# Estimates from a network trained on simulations for known or invented materials (not calculations)

When the TaSi2(10-10)/Ru(10-11) interface, fit 4 is calculated with ML-r2SCAN+rVV10 (remark: this method failed a lab check), the W_sep is 5.2 J/m².